crystal, space group, system, theory, remark, result
Ti₂Zn₆Si₇IrRh₉, P4/mmm, -, ML-r²SCAN, -, Weiss temperature 83 K
Ca₃C₂ZrN₆, C2/m, -, ML-HSE, -, electronic contribution to the polarizability 22 Å³ per formula unit
Fr2RbGdBr6, Fm-3m, -, ML-r²SCAN+rVV10, -, estimated band gap in the presence of spin-orbit coupling 3.8 eV
PbCa₃Te₄, P4/mmm, temperature: 300 K, ML-r²SCAN+rVV10, -, phonon thermal conductivity 4 W m⁻¹ K⁻¹
W₃Ti₂Ru, P4/mmm, -, ML-r²SCAN, -, Debye-averaged speed of sound 3.0 km s⁻¹
F4̄3m gallium antimonide (110)/P2₁/c tantalum oxynitride (100) interface, -, -, ML-r²SCAN+rVV10, -, interface dipole (ID) -0.5 eV
SnInMgSc, Pmmm, -, ML-r²SCAN, -, ρλ figure of merit along the worst transport axis 14 ×10⁻¹⁶ Ω m²
Zn₃Au₄Cr, R3̄m, "neutral point defect v_Au, Au-rich limit", ML-r²SCAN, -, formation energy of the unrelaxed defect 0.7 eV
PdCo₂Se₄, C2/m, -, ML-r²SCAN, -, ρλ figure of merit along the worst transport axis 31 ×10⁻¹⁶ Ω m²
spinel nickel orthogermanate, -, temperature: 300 K, ML-r²SCAN+rVV10, -, coherences' conductivity κC as a percentage of total lattice thermal conductivity 1
Ag₂Al₂Ti₃O₁₀, P4̄m2, -, ML-r²SCAN, -, summed IR intensity ΣI_IR 19947 km/mol
GaPtRhTi, I4̄m2, -, ML-r²SCAN, -, imaginary part of the interband dielectric function at 0.75 eV 33
Ti₂SrO₅ (001), C2, from the bulk band edges, ML-r²SCAN, -, electron affinity χ 2.3 eV
TaIr2, Pnma, -, ML-r²SCAN, "probably metallic, and in good metals electrons carry most of the heat", minimum lattice thermal conductivity κ_min 0.9 W m⁻¹ K⁻¹
Sc₂Pu₃Cs₃SiSe₁₁, P1, -, ML-r²SCAN+rVV10, -, estimated band gap in the presence of spin-orbit coupling 0.5 eV
Co₂SnNb₄Sb, P6̄m2, -, ML-r²SCAN, -, lowest plasmon energy 19 eV